CuSi₂P₃ [Cc], Ta replacing Si (TaSi)
functional: ML-HSE
remark: further charges may be stable
ε(-/0) − Ev: 0.9 eV